{"compound": "HfMo₂/AlGaN₂ (000-1) Schottky junction", "method": "ML-DFT (r2SCAN)", "specific interface energy γ_i [J m-2]": -0.52}
{"compound": "Ca4Si7", "space_group": "C2221", "system": "(110) surface", "method": "ML-RPBE", "energy of oxygen adsorption with the revised Perdew–Burke–Ernzerhof (RPBE) functional [eV]": -1.64}
{"compound": "Cu2NbNiIr2Mo2", "space_group": "P-4m2", "method": "ML-DFT (r2SCAN)", "elastic shear modulus [GPa]": 84}
{"compound": "Lu₄Hf₃O₁₂", "space_group": "No. 2", "system": "iron at the hafnium position (Fe_{Hf})", "method": "ML-hybrid DFT (HSE06)", "remark": "further charges may be stable", "trap level E_t − E_v (0/−1) [eV]": 1.09}
{"compound": "amorphous titanium boron lanthanum oxynitride (B/(Ti+B+La) = 0.25, La/(Ti+B+La) = 0.1, N/(N+O) = 0.3)", "method": "ML-r²SCAN with HSE06's shift", "remark": "a learned potential made the glass; this method failed a lab check", "estimated Tauc optical gap [eV]": 3.33}
{"compound": "AlHoS3", "space_group": "Pnma", "system": "at 300 K", "method": "ML-DFT (r2SCAN)", "isotope-pure lattice thermal conductivity (LTC) [W/mK]": 2.78}
{"compound": "Ca₂CuF₈", "space_group": "No. 2", "method": "ML-DFT (r2SCAN)", "estimated bandgap [eV]": 0.66}
{"compound": "β-Ga₁.₂₅Al₀.₇₅O₃–β-In₀.₅Al₁.₅O₃ heterointerface, (001) orientation, at the in-plane lattice constant of β-Al₀.₇₅Ga₁.₂₅O₃", "method": "an ML model of a dielectric-dependent hybrid + SOC", "remark": "this method failed a lab check", "barrier height for holes going from β-Al₀.₇₅Ga₁.₂₅O₃ to β-Al₁.₅In₀.₅O₃ [eV]": 0.11}